{"formula": "junction between In₀.₂₅Ga₀.₇₅As₀.₁₈₇₅Sb₀.₈₁₂₅ and Al₀.₀₆₂₅Ga₀.₉₃₇₅As₀.₀₆₂₅Sb₀.₉₃₇₅, coherently strained to (001)-oriented GaSb", "xc": "ML-HSE06 + SOC", "remark": "this method failed a lab check", "valence band step from Al₀.₀₆₂₅Ga₀.₉₃₇₅As₀.₀₆₂₅Sb₀.₉₃₇₅ to In₀.₂₅Ga₀.₇₅As₀.₁₈₇₅Sb₀.₈₁₂₅ [eV]": 0.00}
{"formula": "junction between GaSb and Al₀.₃₇₅Ga₀.₆₂₅As, coherently strained to (001)-oriented GaAs", "xc": "ML-HSE06 + SOC", "remark": "this method failed a lab check", "valence band step from Al₀.₃₇₅Ga₀.₆₂₅As to GaSb [eV]": 1.38}
{"formula": "junction between Al₀.₂₅Ga₀.₇₅N and In₀.₁₈₇₅Al₀.₄₃₇₅Ga₀.₃₇₅N, coherently strained to (101̄0)-oriented GaN", "xc": "ML-HSE06 + SOC", "remark": "this method failed a lab check", "valence band step from In₀.₁₈₇₅Al₀.₄₃₇₅Ga₀.₃₇₅N to Al₀.₂₅Ga₀.₇₅N [eV]": -0.05}
{"formula": "junction between In₀.₅Al₀.₅As₀.₄₃₇₅Sb₀.₅₆₂₅ and In₀.₁₈₇₅Al₀.₈₁₂₅As₀.₁₈₇₅Sb₀.₈₁₂₅, coherently strained to (001)-oriented Al₀.₉₃₇₅Ga₀.₀₆₂₅Sb", "xc": "ML-HSE06 + SOC", "remark": "this method failed a lab check", "valence band step from In₀.₁₈₇₅Al₀.₈₁₂₅As₀.₁₈₇₅Sb₀.₈₁₂₅ to In₀.₅Al₀.₅As₀.₄₃₇₅Sb₀.₅₆₂₅ [eV]": -0.01}
{"formula": "junction between Al₀.₉₃₇₅Ga₀.₀₆₂₅As and ZnS₀.₁₈₇₅Se₀.₈₁₂₅, coherently strained to (001)-oriented GaAs", "xc": "ML-HSE06 + SOC", "remark": "this method failed a lab check", "valence band step from ZnS₀.₁₈₇₅Se₀.₈₁₂₅ to Al₀.₉₃₇₅Ga₀.₀₆₂₅As [eV]": 0.55}
{"formula": "junction between Zn₀.₃₁₂₅Cd₀.₆₈₇₅Se and In₀.₄₃₇₅Al₀.₅₆₂₅As, coherently strained to (001)-oriented GaSb", "xc": "ML-HSE06 + SOC", "remark": "this method failed a lab check", "valence band step from In₀.₄₃₇₅Al₀.₅₆₂₅As to Zn₀.₃₁₂₅Cd₀.₆₈₇₅Se [eV]": -0.63}
{"formula": "junction between Hg₀.₅₆₂₅Zn₀.₄₃₇₅S₀.₉₃₇₅Se₀.₀₆₂₅ and In₀.₃₇₅Ga₀.₆₂₅As₀.₂₅P₀.₇₅, coherently strained to (001)-oriented ZnSe", "xc": "ML-HSE06 + SOC", "remark": "this method failed a lab check", "valence band step from In₀.₃₇₅Ga₀.₆₂₅As₀.₂₅P₀.₇₅ to Hg₀.₅₆₂₅Zn₀.₄₃₇₅S₀.₉₃₇₅Se₀.₀₆₂₅ [eV]": -0.57}
{"formula": "InP/Al0.625Ga0.375As on GaAs(001)", "xc": "ML-HSE06 + SOC", "remark": "this method failed a lab check", "valence band step from Al₀.₆₂₅Ga₀.₃₇₅As to InP [eV]": 0.04}